Sc3Al4Si8RuRh6 (space group R-3m, rhombohedral) by ML-r2SCAN -> sunlight absorbed by an opaque piece 49.0 %